Estimated by a model fitted to DFT

compound; theory; remark; result
orthorhombic ZnGeN2 (100)/hexagonal AlN (10-10); surrogate r²SCAN+rVV10; -; interface separation energy 4.75 J/m²
cubic CoSi (100)/cubic Cs2GeF6 (111); surrogate r²SCAN+rVV10; this method failed a lab check: work of separation; interface separation energy 0.27 J/m²
orthorhombic Ag3Sn (100)/hexagonal PbI2 (0001); surrogate r²SCAN+rVV10; this method failed a lab check: work of separation; interface separation energy 0.28 J/m²
orthorhombic Pd7Se4 (010)/C49 ZrSi2 (010); surrogate r²SCAN+rVV10; -; interface separation energy 3.39 J/m²
rhombohedral LaAlO3 (10-14)/cubic KMgF3 (110); surrogate r²SCAN+rVV10; -; interface separation energy 2.55 J/m²
Pm-3m ZrRh3(111) on P6222 NbGe2(10-10); surrogate r²SCAN+rVV10; -; interface separation energy 3.84 J/m²
α-Al (111)/tetragonal HfH2 (112); surrogate r²SCAN+rVV10; -; interface separation energy 2.14 J/m²
Ca(111) on NaF(001) (rock salt structure); surrogate r²SCAN+rVV10; this method failed a lab check: a work of adhesion's change between two substrates; work of interfacial separation per unit area 0.36 J/m²